Surrogate-model predictions

Compound & Theory & Remark & Work of separation (WoS) [J/m²] \\
\hline
hexagonal SrAs(10-10) with a hexagonal Cr₂AlC(10-10) overlayer & ML-estimated r2SCAN+rVV10 & this method failed a lab check: work of separation & 1.4 \\
tetragonal Hf₅Te₄(100) with a hexagonal Ru(10-11) overlayer & ML-estimated r2SCAN+rVV10 & - & 2.9 \\
rutile IrO₂(110) with a cubic Pd₃Sn(100) overlayer & ML-estimated r2SCAN+rVV10 & - & 2.2 \\
Cmcm Fe3Al2Si4(001) on Pm-3m MgAu(100) & ML-estimated r2SCAN+rVV10 & - & 2.5 \\